Surrogate-model predictions

estimated HSE06 predicts that a pair made of a missing N atom and interstitial Cl (V_N–Cl_i) in gallium nitride (GaN) (remark: shallow levels aren't counted) has a trap level Et − Ev (0/+) of 2.09 eV.
surrogate HSE06 predicts that a pair made of Ga-site C and As-site S (CGa–SAs) in gallium arsenide (GaAs) (remark: shallow levels aren't counted) has a trap level Et − Ev (0/2+) of 0.55 eV.
ML-estimated HSE06 predicts that a pair made of C-site Cl and Si-site Te (ClC–TeSi) in 4H-silicon carbide (remark: shallow levels aren't counted) has a trap level Et − Ev (0/+) of 2.59 eV.
ML-predicted HSE06 predicts that As on Ti's site next to interstitial Mn in rutile TiO2 [P42/mnm] (remark: shallow levels aren't counted) has a trap level Et − Ev (-/0) of 2.94 eV.
ML-predicted HSE06 gives Lu on Hf's site next to a vacancy of Hf in HfO2 [Pca21] (remark: shallow levels aren't counted) a trap level Et − Ev (5-/3-) of 2.18 eV.
surrogate HSE06 predicts that a pair made of Al-site Mg and Al-site Re (MgAl–ReAl) in rhombohedral lanthanum aluminate (remark: shallow levels aren't counted) has a trap level Et − Ev (+/2+) of 2.44 eV.
ML-estimated HSE06 gives La on W's site next to interstitial C in 2H-WSe2 [P63/mmc] (remark: shallow levels aren't counted) a trap level Et − Ev (0/+) of 0.52 eV.
ML-predicted HSE06 predicts that a pair made of B-site Ga and B-site Li (GaB–LiB) in h-boron nitride (remark: shallow levels aren't counted) has a trap level Et − Ev (0/+) of 0.71 eV.
estimated HSE06 gives Ag on Si's site next to interstitial H in zinc-blende SiGe [F-43m] (an ordered alloy) (remark: shallow levels aren't counted) a trap level Et − Ev (2-/-) of 0.87 eV.
ML-estimated HSE06 predicts that a pair made of In-site Mn and In-site Si (MnIn–SiIn) in indium phosphide (InP) (remark: shallow levels aren't counted) has a trap level Et − Ev (0/+) of 0.23 eV.
estimated HSE06 predicts that Ti on Al's site next to Zn on Al's site in θ-Al2O3 [C2/m] (remark: shallow levels aren't counted) has a trap level Et − Ev (2-/-) of 6.34 eV.
ML-predicted HSE06 gives a pair made of Cd-site Cu and Cd-site Li (CuCd–LiCd) in cadmium telluride (CdTe) (remark: shallow levels aren't counted) a trap level Et − Ev (-/0) of 0.09 eV.